Estimated by a model fitted to DFT

{"formula": "monoclinic ZrO2", "case": "N on the O sublattice next to the Zr vacancy", "xc": "surrogate HSE06", "binding energy of the pair in charge state +4 [eV]": 4.48}